intermetallic Sr7Au3 (P63mc, hexagonal); ML-r2SCAN; reflectance (633 nm): 67.6 %
yttrium silver arsenide YAg2As4 (Imm2, orthorhombic); ML-r2SCAN; reflectance (633 nm): 46.6 %
intermetallic Sc2RuAg (P4/mmm, tetragonal); ML-r2SCAN; reflectance (633 nm): 51.5 %
yttrium rhodium germanide YRhGe (P-62m, hexagonal); ML-r2SCAN; reflectance (633 nm): 47.4 %